Estimated by a model fitted to DFT

wurtzite AlN (P63mc), Ga on Al's site next to interstitial Li by surrogate HSE06 → pairing energy (neutral pair from neutral constituents, positive means attraction) 0.1 eV
zincblende aluminum arsenide (F-43m), tungsten–silver complex (W_Al–Ag_Al) by ML-HSE06 → pairing energy (Ag_Al⁻¹ + W_Al⁺² → (Ag_Al–W_Al)⁺¹, positive means attraction) 1.2 eV
4H-SiC (P63mc), Ru on Si's site next to interstitial N by ML-estimated HSE06 → pairing energy (Ru_Si⁺¹ + N_i⁺¹ → (Ru_Si–N_i)⁺², positive means attraction) 0.78 eV
zincblende gallium(III) arsenide (F-43m), tantalum–boron complex (Ta_Ga–B_Ga) by estimated HSE06 → pairing energy (Fermi energy at the conduction band edge, positive means attraction) 0.09 eV
gallium antimonide-I, carbon–barium complex (C_i–Ba_Ga) by ML-predicted HSE06 → pairing energy (Fermi energy at the conduction band edge, positive means attraction) 0.23 eV
zincblende SiGe, silicon–arsenic complex (Si_Ge–As_Si), ordered alloy structure by estimated HSE06 → pairing energy (Fermi energy at the valence band edge, positive means attraction) 0.16 eV
IGZO (InGaZnO4) (P2/m), vacancy–titanium complex (Vac_Ga–Ti_In), ordered alloy structure by surrogate HSE06 → pairing energy (Ti_In⁺¹ + Vac_Ga⁰ → (Ti_In–Vac_Ga)⁺¹, positive means attraction) 0.22 eV
low quartz (silicon dioxide), sulfur–fluorine complex (S_O–F_O) by ML-predicted HSE06 → pairing energy (F_O⁻¹ + S_O⁰ → (F_O–S_O)⁻¹, positive means attraction) 0.72 eV
alpha-gallium(III) nitride, yttrium–scandium complex (Y_Ga–Sc_Ga) by ML-HSE06 → pairing energy (neutral pair from neutral constituents, positive means attraction) 0 eV
periclase (magnesia), copper–lithium complex (Cu_i–Li_Mg) by surrogate HSE06 → pairing energy (neutral pair from neutral constituents, positive means attraction) 6.57 eV
bixbyite In2O3 (Ia-3), Br on O's site next to interstitial Be by ML-predicted HSE06 → pairing energy (Br_O⁺¹ + Be_i⁺² → (Br_O–Be_i)⁺³, positive means attraction) -0.67 eV
m-zirconium dioxide, chromium–vacancy complex (Cr_i–Vac_O) by ML-HSE06 → pairing energy (Vac_O⁺² + Cr_i⁺¹ → (Vac_O–Cr_i)⁺³, positive means attraction) 0.22 eV
A-lanthana, carbon–copper complex (C_i–Cu_La) by ML-estimated HSE06 → pairing energy (Fermi energy at the conduction band edge, positive means attraction) 0.29 eV
HfZrO4 (Pc), Fe on Hf's site next to interstitial K, an ordered alloy by estimated HSE06 → pairing energy (Fe_Hf⁰ + K_i⁺¹ → (Fe_Hf–K_i)⁺¹, positive means attraction) 0.45 eV
β-silicon nitride, zirconium–gallium complex (Zr_Si–Ga_Si) by estimated HSE06 → pairing energy (Ga_Si⁻¹ + Zr_Si⁻¹ → (Ga_Si–Zr_Si)⁻², positive means attraction) -0.6 eV
diamond (carbon), nitrogen–cadmium complex (N_i–Cd_C) by ML-estimated HSE06 → pairing energy (neutral pair from neutral constituents, positive means attraction) 3.46 eV